formula & symmetry & theory & remark & result \\
\hline
Li$_3$PO$_4$(010)/Au(111) interface & - & ML-r²SCAN+rVV10 with HSE06 band edges & - & electron barrier 5.16 eV \\
Nb$_3$Sn(111) covered by hexagonal Co(0001) & - & ML-r²SCAN+rVV10 & this method failed a lab check & work of separation 3.88 J/m² \\
GaN(0001) with a ScP overlayer & - & ML-r2SCAN & - & interface energy 0.79 J/m² \\
Mg3Au on amorphous ZrO2 with 4.5 O/nm² between them & - & ML-r2SCAN & a learned potential made the glass & unrelaxed work of separation 3.54 J/m² \\
single-layer HfS$_2$ in contact with TaC(100) & - & ML-r²SCAN+rVV10 with HSE06 band edges & this method failed a lab check & electron barrier 0.25 eV \\
Gd$_2$O$_5$Zr & Pnma & ML-r2SCAN & - & shear modulus 73 GPa \\
Ca3Ga2As4 & C2/c & ML-r2SCAN & - & electronic permittivity by r2SCAN 9.8 \\
amorphous Si48Al29Y20Ti3 oxynitride with 30% N & - & ML-HSE06 & a learned potential made the glass & estimated gap with tail states 4.02 eV \\
β-(Al$_x$Ga$_{1-x}$)$_2$O$_3$ (x = 0.625)/β-(Al$_x$Ga$_{1-x}$)$_2$O$_3$ (x = 0.75) heterojunction on a (010) β-In$_{0.25}$Ga$_{1.75}$O$_3$ substrate & - & an ML model of a dielectric-dependent hybrid + spin-orbit coupling & this method failed a lab check & electron barrier from the first layer into the second 0.17 eV \\
In$_7$Mg$_2$Ni$_3$Ru$_3$W$_2$ & P$\bar{6}$2m & ML-r2SCAN & - & plasma frequency 2.84 eV \\
Sc12SiN12 & C2 & ML-r2SCAN & - & shear modulus 161 GPa \\
Si$_2$CN$_4$(100) covered by Ac(111) & - & ML-r²SCAN+rVV10 & this method failed a lab check & work of separation 2.08 J/m² \\